ML-r2SCAN+rVV10 gives CuPd(110) in contact with ScB2(10−11) (remark: this method failed a lab check) a work of separation of 3.5 J/m². ML-r2SCAN meta-GGA gives orthorhombic BaPt2Ag3 (Cmcm, orthorhombic) a plasma frequency of 3.5 eV. ML-r2SCAN+rVV10 predicts that the (100) face of triclinic C6H9BrN4O (P-1, triclinic) has a surface energy of 0.1 J/m2. ML-HSE06 hybrid DFT predicts that cubic H3LaO3 (Ia-3d, cubic) has a predicted band gap of 5.5 eV. ML-r2SCAN+rVV10 predicts that a-W0.44In0.29Ga0.27O2.16 (remark: a learned potential made the glass) has a density of 6.0 g/cm³. ML-r2SCAN meta-GGA gives the Cr3Ga/GaSb(001) contact an interface energy of 1.6 J/m². ML-r2SCAN+D3 gives a-Ge0.35As0.14Te0.26S0.25 (remark: a learned potential made the glass) a formation energy of 0.0 eV/atom. ML-r2SCAN meta-GGA gives orthorhombic Tl2CdBiTe2Cl3 (Pnma, orthorhombic) an electronic permittivity of 7.4. ML-r2SCAN meta-GGA gives a dilute Cr solute in fcc aluminium a heat of solution from its element of -0.4 eV. ML-r2SCAN+rVV10 gives monoclinic C4H8N2O (P2_1/c, monoclinic) (remark: without LO-TO splitting) a highest zone-center phonon frequency of 3296 cm-1. ML-r2SCAN+rVV10 gives a-Hf0.4La0.32Bi0.28O1.7 (remark: a learned potential made the glass) a Young's modulus of 82 GPa. ML-r2SCAN+D4 predicts that the (001) face of triclinic VS2I2 (P-1, triclinic) has an ionization energy of 5.8 eV.